Wherever a method is named below, the value is a machine-learned estimate of what it would give, not a calculation or measurement. Some random noise has been added.

ML-estimated DFT-r2SCAN | MoNi4 on Ge (001) with interstitial Cl at the interface (remark: an idealized interface) | segregation energy (negative when the best interface site is more stable than a site inside the semiconductor) | -2.6 eV
With exchange and correlation described by ML-estimated DFT-r2SCAN, the bulk-to-interface transfer energy (dopant energy at the best interface site minus that in the semiconductor) for P on a host lattice site at the interface between Hf3Ge2 and Si (001) (remark: an idealized interface) is -1.2 eV.
The predicted segregation energy per dopant atom for the B_Ge substitutional defect at the junction of TiNiGa and Ge (110) (remark: an idealized interface), using ML-estimated DFT-r2SCAN, is -0.7 eV.
Result for a single Li interstitial sitting between the Hf (hcp) film and the Si (110) surface (remark: an idealized interface), ML-estimated DFT-r2SCAN level, segregation energy (best interface site versus semiconductor bulk, negative values favour pile-up): -0.5 eV.
Next is TiGe2 (C54) on Ge (111) with Si occupying one Ge site at the interface (remark: an idealized interface), where ML-estimated DFT-r2SCAN puts the segregation energy (best interface site versus semiconductor bulk, negative values favour pile-up) at about -0.1 eV.
Method: ML-estimated DFT-r2SCAN; property: interfacial dopant segregation energy; structure: one Zr atom in an interstitial position at the interface between Cu and Ge (110) (remark: an idealized interface); value: -2.2 eV.
In the case of substitutional Al where Sc meets SiGe (110) (remark: an idealized interface), the segregation energy (minimum dopant energy over interface sites minus its energy within the semiconductor) from ML-estimated DFT-r2SCAN is -1.01 eV.
With exchange and correlation described by ML-estimated DFT-r2SCAN, the segregation energy (final minus initial energy as the dopant leaves the semiconductor interior for the best interface site) for interstitial Ru where Pd meets SiGe (110) (remark: an idealized interface) is -2.5 eV.
The short answer is that the ML-estimated DFT-r2SCAN segregation energy (dopant energy at the best interface site minus that inside the semiconductor) for an interface between Cu (fcc) and Si (001) containing a substitutional Se atom (remark: an idealized interface) is about -1.68 eV.
Going by ML-estimated DFT-r2SCAN, the interface segregation energy for interstitial Ni at the boundary between Si (110) and a film of V3Ge (remark: an idealized interface) should be -1.7 eV.
With exchange and correlation described by ML-estimated DFT-r2SCAN, the segregation energy for In on the Ge sublattice where Yb3Ge5 (AlB2 type with ordered vacancies) meets Ge (001) (remark: an idealized interface) is -0.7 eV.
For one N atom in an interstitial position where a-SiO2 meets Si (001) (remark: an idealized interface; a learned potential made the glass), the segregation energy (negative when the best interface site is more stable than a site inside the semiconductor) at the ML-estimated DFT-r2SCAN level of theory is -1.43 eV.
As for interstitial Nb at the LaB6/Si (001) interface (remark: an idealized interface), the bulk-to-interface transfer energy (dopant energy at the best interface site minus that in the semiconductor) with ML-estimated DFT-r2SCAN comes out at -2.0 eV.
Q: What is the ML-estimated DFT-r2SCAN segregation energy (negative when the best interface site is more stable than a site inside the semiconductor) for Bi at a site normally held by Si at the boundary between Si (001) and a film of Sc3Si5 (AlB2 type with ordered vacancies) (remark: an idealized interface)? A: -1.3 eV.
Note that the ML-estimated DFT-r2SCAN segregation energy (minimum dopant energy over interface sites minus its energy within the semiconductor) for substitutional Se at the junction of Zr and Si (111) (remark: an idealized interface) is -3.0 eV.
